* RbTaSn2Se7 [Pnma]: ML-r²SCAN+rVV10 hole mass 1.22 m_e
* Na3FeSn3S8 [R-3m, no. 166], (0001) face: ML-r²SCAN+D4 work function 2.64 eV